Machine-learning estimates, not calculations

- fcc Cu(111) deposited on CsCl-type NdCd(111): ML-r2SCAN+rVV10 work of separation 2.33 J/m²
- cubic NdB6(111) deposited on orthorhombic SrCaSi(100): ML-r2SCAN+rVV10 (remark: this method failed a lab check: work of separation) work of separation 0.98 J/m²
- pyrochlore Bi2Ru2O7(110) deposited on cubic Mo3Ga(110): ML-r2SCAN+rVV10 work of separation 3.65 J/m²
- rhombohedral CuInO2(01-12) deposited on rhombohedral B6P(0001): ML-r2SCAN+rVV10 work of separation 3.04 J/m²
- cubic LaMg2(110) deposited on hexagonal Dy(0001): ML-r2SCAN+rVV10 work of separation 1.93 J/m²
- R-3c Cr2O3(0001) on P-3m1 CaMg2Bi2(0001): ML-r2SCAN+rVV10 work of separation 2.77 J/m²
- Pm-3m VIr3(110) on I-42d CuGaS2(110): ML-r2SCAN+rVV10 (remark: this method failed a lab check: work of separation) work of separation 2.74 J/m²
- I4/mmm SrGa4(103) on P4/mmm MnIr(110): ML-r2SCAN+rVV10 work of separation 2.96 J/m²
- hexagonal TaS2(0001) deposited on orthorhombic Ag5SbS4(110): ML-r2SCAN+rVV10 (remark: this method failed a lab check: work of separation) work of separation 0.29 J/m²
- B2 HoRh(110) deposited on rhombohedral BiFeO3(11-20): ML-r2SCAN+rVV10 (remark: this method failed a lab check: work of separation) work of separation 3.25 J/m²
- I4/mmm Ba2HfS4(001) on P42/ncm AuI(001): ML-r2SCAN+rVV10 work of separation 0.28 J/m²
- Fd-3m Si(110) on I41/a CaZnF4(001): ML-r2SCAN+rVV10 work of separation 1.07 J/m²